According to ML-r2SCAN meta-GGA, an amorphous SiO2/HfO2 stack with a layer of thulium oxide at a cation areal density of 3.6×10¹⁴ cm⁻² (remark: a learned potential made the glass; this method failed a lab check; the HfO2 is largely crystalline) has a Vth change of -0.244 V.
At the ML-r2SCAN with HSE06 band edges level, Pd vacancy in Sc3SbPdS4 (Pmm2) (remark: further charges may be stable) shows a (−1/0) defect level above the top of the valence band of 0.12 eV.
At the ML-r2SCAN+U+rVV10 level, MoTl2I2Cl4 (I-42m, No. 121) shows an estimated band-gap energy of 0.63 eV.
According to ML-r2SCAN meta-GGA, the AgCu3 (001) surface (P4/nmm, No. 129) has a specific surface energy of 0.94 J m-2.
According to ML-HSE06+SOC, an InxGa1−xSb (x = 0.9375)/In0.875Al0.0625Ga0.0625Sb heterostructure (substrate: InAs(001)) (remark: this method failed a lab check) has a conduction band offset (second layer relative to the first layer) of 0.08 eV.
According to ML-r2SCAN meta-GGA, AuAg2Sc (I4_1/amd, No. 141) has a shear modulus of 35.7 GPa.
According to ML-r2SCAN meta-GGA, Ga2Zr4S (Pbam, No. 55) has an estimated band-gap energy of 0.00 eV.
According to ML-G0W0 with spin-orbit coupling, Ba2TlSbO6 (R-3m, No. 166) has an estimated band-gap energy of 2.54 eV.
At the ML-r2SCAN meta-GGA level, Cu2Li3Si5B25 (P1, No. 1) shows a bulk modulus B0 of 161 GPa.
According to ML-r2SCAN+rVV10, the Bi(0001)–Mo2B(101) (CuAl2 structure) interface (remark: this method failed a lab check) has an interface separation energy of 2.02 J m-2.
At the ML-r2SCAN, quasi-harmonic to first order level, CoY3As (Pm-3m, No. 221) shows a r²SCAN orientation-averaged coefficient of linear thermal expansion at 300 K of 11.5 ppm/°C.
At the ML-r2SCAN with HSE06 band edges level, a N-on-Au antisite defect in GaAuN2 (Pmc2_1, No. 26) (remark: further charges may be stable) shows a (−1/0) defect level above the top of the valence band of 1.20 eV.
At the ML model of a dielectric-dependent hybrid+SOC level, a NaNbO3/LaGaO3 heterostructure (substrate: PrScO3(001)) (remark: this method failed a lab check) shows a conduction band offset (second layer relative to the first layer) of 2.14 eV.
According to an ML model of a dielectric-dependent hybrid+SOC, a β-AlxIn1−xGaO3 (x = 0.5)/β-AlInxGa1−xO3 (x = 0.5) heterostructure (substrate: β-Al0.5Ga1.5O3(001)) (remark: this method failed a lab check) has a conduction band offset (second layer relative to the first layer) of 0.17 eV.
At the ML-r2SCAN meta-GGA level, the V2O3 (321) surface (Ia-3, No. 206) shows a specific surface energy of 1.44 J m-2.
According to ML-r2SCAN meta-GGA, the (100) surface of YPd4Ge2 (P42/mnm) has a specific surface energy of 1.46 J m-2.
At the ML-r2SCAN+rVV10 level, Cu(111)/CuAlTe2(110), lattice match 2 (remark: this method failed a lab check) shows a work of separation per unit area of 1.37 J m-2.
According to ML-HSE06+SOC, an InxGa1−xAs (x = 0.6875)/Al0.625Ga0.375As0.125Sb0.875 heterostructure (substrate: InP(001)) (remark: this method failed a lab check) has a conduction band offset (second layer relative to the first layer) of 1.04 eV.
According to ML-GGA-PBEsol, Rh4Sn3Tc8Cd9 (Im-3m, No. 229) has a ΔHf of 0.05 eV per atom.
According to ML-r2SCAN on a learned potential's paths, Bi migration by the interstitial mechanism in Au2BiAs (R-3m) (path: the easiest) has an E_mig of 0.31 eV.
At the ML-r2SCAN+rVV10 level, amorphous Si53Ta32P15 oxide (remark: a learned potential made the glass) shows an E-modulus of 67 GPa.
At the ML-r2SCAN with hybrid band edges level, Ga2Si2Te7 on WSe2 monolayer (remark: a learned potential made the glass; this method failed a lab check) shows a conduction band discontinuity (barrier for electrons) of 0.73 eV.
According to ML-r2SCAN+rVV10 with HSE06 band edges, the As2Te3(100)/SrMg2N2(0001) interface has a valence band offset (film relative to the substrate) of -0.09 eV.
At the ML-HSE06 hybrid DFT level, Si4SeS3 (P-1, No. 2) shows an estimated band-gap energy of 0.59 eV.
At the ML-r2SCAN meta-GGA level, In2Be2Zr2Si3N10 (Cmcm, No. 63) shows a ΔHf of -1.08 eV per atom.
According to ML-r2SCAN with HSE06 band edges, As on S's site in Tl2Ag6Hg3Ge3Pd4S18 (I4/mmm) (remark: further charges may be stable) has a (−1/0) defect level above the top of the valence band of 0.44 eV.
At the ML-r2SCAN meta-GGA level, Ag3InGe4 (P4/mmm, No. 123) shows a ΔHf of 0.24 eV per atom.
At the ML-r2SCAN+U level, KCeP4O12 (P21/c) shows an average electron effective mass of 48 m_0.
According to ML-HSE06 hybrid DFT, In2Pd5Tb (I4/mmm, No. 139) (remark: 4f levels left out) has an estimated band-gap energy of 0.00 eV.
At the ML-r2SCAN meta-GGA level, the B2OsAl3 (10-12) surface (P-3m1, No. 164) shows a specific surface energy of 1.50 J m-2.
According to ML-r2SCAN meta-GGA, Mn3Cr2Ti (Pcca, No. 54) has a bulk modulus B0 of 79 GPa.
At the ML-r2SCAN meta-GGA level, amorphous Si85Ta15 oxynitride with 36% N (remark: a learned potential made the glass) shows a formation energy per atom (ΔEf) of -2.13 eV per atom.